# Values estimated by a neural network for known or invented materials (not simulated directly)

RbNa(OH)₂ (I4/mcm)
functional: ML-r²SCAN+rVV10
estimated band gap: 4.32 eV

NaHfO₂ (Cmc2₁)
functional: ML-r²SCAN+U
estimated band gap: 0.00 eV

Ca₂NiPtO₆ (P2₁/c)
functional: ML-r²SCAN+U
estimated band gap: 0.00 eV

AgSnVO₅ (P2₁2₁2₁)
functional: ML-r2SCAN
estimated band gap: 2.00 eV

Cu3Sn6As (R3m)
functional: ML-r2SCAN
estimated band gap: 0.00 eV

Si₄Zr₃Mg (C2)
functional: ML-r2SCAN
estimated band gap: 0.00 eV

Ba₂SiO₄ (C2/m)
functional: ML-r2SCAN
estimated band gap: 5.00 eV

Na₃Sc₃Cd₃Ag₂F₂₄ (P321)
functional: ML-r2SCAN
estimated band gap: 1.01 eV